Rough figures, taken from calculations and perturbed at random

According to approximate HSE06, the (F<sub>O</sub> + Sr<sub>Hf</sub>) complex in hafnium zirconate (space group Pc) (long-range-ordered alloy) has an association energy (energy released on pairing) for neutral defects of 4.75 eV. According to approximate HSE06, La on Hf's site next to a vacancy of O in monoclinic HfO2 (space group P21/c) has an association energy (energy released on pairing) for La<sub>Hf</sub>′ + Vac<sub>O</sub>′ → (La<sub>Hf</sub>–Vac<sub>O</sub>)′′ of -0.02 eV. According to approximate HSE06, the (C<sub>Si</sub> + Ge<sub>Si</sub>) complex in 4H-carborundum has an association energy (energy released on pairing) for C<sub>Si</sub><sup>×</sup> + Ge<sub>Si</sub><sup>×</sup> → (C<sub>Si</sub>–Ge<sub>Si</sub>)<sup>×</sup> of -0.04 eV. According to approximate HSE06, the (Si<sub>La</sub> + Sr<sub>La</sub>) complex in hexagonal lanthanum sesquioxide has an association energy (energy released on pairing) for E<sub>F</sub> = E<sub>v</sub> + E<sub>g</sub>/2 of -0.26 eV. According to approximate HSE06, the (C<sub>Ge</sub> + Li<sub>i</sub>) complex in diamond-cubic germanium (remark: the host may rearrange around C_Ge–Li_i(-1); at or just beyond a band edge in HSE06) has a (+1/−1) thermodynamic transition level above the valence band edge of 0.57 eV. At the approximate HSE06 level, the (Ag<sub>Zn</sub> + Vac<sub>Zn</sub>) complex in zinc-blende ZnS (remark: Ag_Zn–v_Zn(+1) can rearrange into a lower defect; the host may rearrange around Ag_Zn–v_Zn(+1); Ag_Zn–v_Zn can rearrange into a lower defect; the host may rearrange around v_Zn(+1)) shows an association energy (energy released on pairing) for Ag<sub>Zn</sub><sup>×</sup> + Vac<sub>Zn</sub><sup>•</sup> → (Ag<sub>Zn</sub>–Vac<sub>Zn</sub>)<sup>•</sup> of 0.63 eV. At the approximate HSE06 level, the (Sn<sub>In</sub> + Vac<sub>P</sub>) complex in zinc-blende indium monophosphide shows an association energy (energy released on pairing) for Sn<sub>In</sub><sup>•</sup> + Vac<sub>P</sub><sup>•</sup> → (Sn<sub>In</sub>–Vac<sub>P</sub>)<sup>••</sup> of 0.23 eV. At the approximate HSE06 level, the (Te<sub>Sb</sub> + Vac<sub>Sb</sub>) complex in gallium(III) antimonide-I (remark: Te_Sb–v_Sb(0) can rearrange into a lower defect; the host may rearrange around Te_Sb–v_Sb(0); Te_Sb–v_Sb can rearrange into a lower defect; v_Sb can rearrange into a lower defect) shows an association energy (energy released on pairing) for neutral defects of 0.98 eV. According to approximate HSE06, the (Sb<sub>Si</sub> + Te<sub>Si</sub>) complex in diamond cubic elemental silicon (space group Fd-3m) has an association energy (energy released on pairing) for neutral defects of 0.41 eV. According to approximate HSE06, the (Mg<sub>Al</sub> + N<sub>O</sub>) complex in rhombohedral lanthanum aluminium oxide (space group R-3c) (remark: Mg_Al–N_O(+1) has rearranged away from the named sites; the host may rearrange around Mg_Al–N_O(+1)) has a (+2/+1) thermodynamic transition level above the valence band edge of 1.58 eV. According to approximate HSE06, Cl on O's site next to Nb on Zr's site in monoclinic ZrO2 (space group P21/c) has an association energy (energy released on pairing) for Cl<sub>O</sub>′ + Nb<sub>Zr</sub>′ → (Cl<sub>O</sub>–Nb<sub>Zr</sub>)′′ of 0.46 eV. At the approximate HSE06 level, the (Li<sub>Be</sub> + H<sub>i</sub>) complex in wurtzite beryllium monoxide (space group P6<sub>3</sub>mc) shows an association energy (energy released on pairing) for p-type limit, E<sub>F</sub> = E<sub>v</sub> of 0.44 eV. At the approximate r²SCAN level, Vac<sub>Al</sub>-mediated Hf<sub>Al</sub> diffusion in zinc-blende aluminium arsenide (charge state -2) shows a ΔE<sub>m</sub> for 3D migration of 1.39 eV. At the approximate HSE06 level, Sc on Ti's site next to interstitial H in tetragonal SrTiO3 (space group I4/mcm) (remark: sensitive to the host's soft mode; the perfect host can distort, which the reference lacks) shows an association energy (energy released on pairing) for Sc<sub>Ti</sub>′ + H<sub>i</sub><sup>•</sup> → (Sc<sub>Ti</sub>–H<sub>i</sub>)<sup>×</sup> of 0.03 eV. At the approximate HSE06 level, interstitial Co (Co<sub>i</sub>) diffusion in rhombohedral lithium metatantalate (charge state +3) (remark: At the highest saddle the closed shell isn't the lowest electronic state; If the spin changes on the way, to 2 unpaired electrons, the barrier in r2SCAN could be as low as 1.93 eV; If the spin changes on the way, to 2 unpaired electrons, the barrier in HSE06 could be as low as 1.76 eV; If the spin changes on the way, to 4 unpaired electrons, the barrier in r2SCAN in the smaller cell could be as low as 2.35 eV) shows a ΔE<sub>m</sub> for 3D migration of 3 eV. According to approximate HSE06, the (In<sub>Cd</sub> + Vac<sub>Cd</sub>) complex in zinc-blende cadmium(II) telluride has a (+1/−1) thermodynamic transition level above the valence band edge of 0.62 eV.